# Output of a DFT surrogate for materials that may not exist (not simulated directly)

* Ni3Fe on amorphous Al2O3: ML-DFT-r2SCAN (remark: a learned potential made the glass; this method failed a lab check) effective work function 4.44 eV
* CsMnScSe3 (Cmcm), Sc on Se's site: ML-DFT-HSE06 (remark: further charges may be stable) E(0/-1) - E_VBM 2.00 eV
* film of MgRh on indium phosphide (110): ML-DFT-r2SCAN interfacial energy γ -0.17 J m⁻²
* YPdIn₄ (No. 139), (001) surface: ML-RPBE work function φ 3.85 eV